Predictions of a model fitted to DFT for materials that may not exist (not calculations).

Compound & Symmetry & Theory & Result \\
\hline
I in W at 850 K & - & ML-r²SCAN & free energy of segregation to grain boundaries -2.3 eV \\
Sr2ScIr4Sn3 & P-4m2 & ML-PBEsol & predicted band gap 0.0 eV \\